Formula  Theory  Remark  Result
rhombohedral PdCoO$_2$(01$\bar{1}$2) on top of orthorhombic ZnAs(001)  ML-r2SCAN+rVV10  this method failed a lab check  work of separation (WoS) 1.21 J/m²
Ba$_{0.64}$Ca$_{0.24}$B$_{0.12}$O$_{0.48}$N$_{0.39}$ glass  ML-r²SCAN  a learned potential made the glass  static dielectric constant ε$_0$ 18.2